Estimated by a model fitted to DFT

{"formula": "cubic magnesium aluminate (110)/orthorhombic lanthanum rhodate (100) interface", "xc": "ML-r2SCAN+rVV10", "work of separation W_sep [J/m²]": 3.25}
{"formula": "Fd-3m ZrMo2(111) on Fm-3m Ir(111)", "xc": "ML-r2SCAN+rVV10", "work of separation W_sep [J/m²]": 6.28}
{"formula": "tetragonal AgLaOS(102)/tetragonal calcium hydride iodide (001) interface", "xc": "ML-r2SCAN+rVV10", "work of separation W_sep [J/m²]": 0.41}
{"formula": "cubic YPt3(100)/cubic zinc chromite (100) interface", "xc": "ML-r2SCAN+rVV10", "remark": "this method failed a lab check: work of separation", "work of separation W_sep [J/m²]": 2.71}
{"formula": "cubic ScPd3(110)/tetragonal AgIn5Se8(001) interface", "xc": "ML-r2SCAN+rVV10", "remark": "this method failed a lab check: work of separation", "work of separation W_sep [J/m²]": 1.64}
{"formula": "orthorhombic Cr3C(010)/tetragonal magnesium hydride (101) interface", "xc": "ML-r2SCAN+rVV10", "remark": "this method failed a lab check: work of separation", "work of separation W_sep [J/m²]": 2.85}
{"formula": "cubic boron arsenide (110)/cubic potassium iodide (110) interface", "xc": "ML-r2SCAN+rVV10", "work of separation W_sep [J/m²]": 0.43}
{"formula": "tetragonal tungsten disilicide (110)/tetragonal Y2BiO2(103) interface", "xc": "ML-r2SCAN+rVV10", "work of separation W_sep [J/m²]": 1.71}
{"formula": "cubic ZrW2(111)/cubic ScNi2(111) interface", "xc": "ML-r2SCAN+rVV10", "work of separation W_sep [J/m²]": 5.23}
{"formula": "cubic LaNi2(111)/cubic germanium(111) interface", "xc": "ML-r2SCAN+rVV10", "remark": "this method failed a lab check: work of separation", "work of separation W_sep [J/m²]": 2.15}
{"formula": "Fm-3m Au(110) on Pm-3n Mo3Ga(110)", "xc": "ML-r2SCAN+rVV10", "work of separation W_sep [J/m²]": 4.05}